Values estimated by a neural network for real and hypothetical materials (not simulated directly):

When the point defect v$_\text{O}$ in triclinic yttrium zirconate (Y$_2$Zr$_2$O$_7$) in P-1 is calculated with ML-r²SCAN with HSE06 band edges (remark: further charges may be stable), the transition level above valence band (+1/0) is 4.3 eV.

When baddeleyite-structured zirconia(001) with an AgMg(110) overlayer is calculated with ML-r²SCAN+rVV10 (remark: this method failed a lab check), the work of separation is 1.3 J/m².

We ran ML-r²SCAN on a learned potential's paths on Hf migration by the interstitial mechanism in YHfZn in Cmcm (path: the easiest) and found that its migration barrier is 0.4 eV.

We ran ML-r²SCAN on the (21-31) surface of HfCu2 in P6/mmm and found that its work function is 4.0 eV.

We ran ML-r²SCAN+U on monoclinic Cu$_{16}$Cd$_7$CrO$_{32}$ in C2 and found that its formation energy is -0.9 eV/atom.

We ran ML-r²SCAN on cubic Au$_3$Cd$_2$Ge in P4$_1$32 and found that its shear modulus is 19 GPa.

When the potassium niobate/KSb$_{0.75}$Nb$_{0.25}$O$_3$ heterojunction, strained to SrTiO$_3$ (001) is calculated with an ML model of a dielectric-dependent hybrid+SOC (remark: this method failed a lab check), the electron barrier from the first layer into the second is 0.2 eV.

We ran ML-PBEsol on Hf5Ti5Al3Sb3C2 in P63/mcm and found that its resistivity at 300 K is 96 μΩ cm.